Estimated by a model fitted to DFT

## diamond, Cl on the C site next to an extra, interstitial Na atom
surrogate HSE06 results
remark: shallow levels aren't counted
energy of the 0/-1 transition below the conduction band bottom: 1.57 eV

## monoclinic ZrO2, Li on Zr's site next to interstitial Co
estimated HSE06 results
remark: shallow levels aren't counted
-2/-3 level, VBM-referenced: 4.63 eV

## bixbyite In2O3, Fe_In-N_O pair
ML-predicted HSE06 results
binding energy (positive if they attract) (Fermi level at mid-gap): 1.24 eV

## β-Si3N4, P at a site normally held by Si next to the Ta_Si substitutional defect
estimated HSE06 results
binding energy (positive if they attract) (between neutral defects): 2.3 eV

## θ-Al2O3, S on O's site next to S on O's site
ML-predicted HSE06 results
binding energy (Fermi level at mid-gap): 0.12 eV

## 4H-SiC (P63mc), complex of a Te_Si substitution and interstitial F
ML-estimated HSE06 results
binding energy (positive if they attract) (Te_Si(+2) + F_i(-1) → Te_Si–F_i(+1)): 1.21 eV

## 2H-WSe2 (P63/mmc), nearest-neighbor pair of Ta replacing a W atom and substitutional Hf on the W sublattice
ML-estimated HSE06 results
remark: shallow levels aren't counted
thermodynamic charge transition level (0/-1) from the valence band: 0.16 eV

## wurtzite AlN (P63mc), substitutional Li on the Al sublattice next to a Cr interstitial
surrogate HSE06 results
remark: shallow levels aren't counted
(+1/0) level measured from the valence band maximum: 1.34 eV

## cubic BAs, As at a site normally held by B and a single Al atom replacing B on neighbouring sites
ML-estimated HSE06 results
remark: shallow levels aren't counted
+2/+1 ionization level above the VBM: 0.83 eV

## rhombohedral LaAlO3, one Li atom in place of a host La atom as a nearest neighbour of one F atom in place of a host O atom
ML-HSE06 results
remark: shallow levels aren't counted
transition level for +1/0 relative to the VBM: 0.5 eV

## β-Ga2O3, substitutional Zn on the Ga sublattice beside Mn at a Ga site
ML-estimated HSE06 results
defect-pair binding energy for Mn_Ga(0) + Zn_Ga(-1) → Mn_Ga–Zn_Ga(-1): 0.14 eV

## monoclinic HfO2, V_Hf-O_i pair
estimated HSE06 results
remark: shallow levels aren't counted
transition level above valence band (-2/-4): 2.47 eV

## HfZrO4 (Pc), La_Hf-Sb_Hf complex, an ordered alloy
surrogate HSE06 results
association energy for La_Hf(+1) + Sb_Hf(+1) → La_Hf–Sb_Hf(+2): 0.05 eV

## BeO (P63mc), +2 state of diffusing S interstitials, wurtzite
surrogate r2SCAN results
activation energy for migration: 1.3 eV

## zircon-type HfSiO4, nearest-neighbor pair of titanium at a hafnium site and gallium substituting for silicon
ML-estimated HSE06 results
remark: shallow levels aren't counted
transition level for 0/-1 relative to the VBM: 0.8 eV

## crystalline InGaZnO4, with Ga and Zn ordered in rows, Si on In's site next to a vacancy of Zn
ML-HSE06 results
binding energy in the neutral charge state: 2.54 eV